| formula | theory | remark | WF_eff [eV] |
|---|---|---|---|
| Rh3Lu on amorphous Al2O3 | ML-r²SCAN | a learned potential made the glass; this method failed a lab check | 4.23 |
| Nb3Ba on amorphous HfSiO4 | ML-r²SCAN | a learned potential made the glass; this method failed a lab check | 3.63 |
| interface between Ru3Al and a-ZrO2 | ML-r²SCAN | a learned potential made the glass; this method failed a lab check | 4.30 |
| interface between Ti3Pt and a-HfO2, interfacial oxygen 2 nm⁻² | ML-r²SCAN | a learned potential made the glass; this method failed a lab check | 3.66 |